Machine-learning estimates, not calculations

Compound  Space group  Case  Functional  Result
monoclinic HfO2  P21/c  Nb on Hf's site next to interstitial Li  surrogate DFT-HSE06  binding energy of the complex for n-type limit, EF = Ec (positive = bound) 0.12 eV
θ-aluminum(III) oxide  -  Crᵢ migration, q = +2  ML-DFT-r2SCAN  migration barrier 0.79 eV
4H-carborundum  -  Cdᵢ migration, q = +2  ML-predicted DFT-r2SCAN  migration barrier 1.31 eV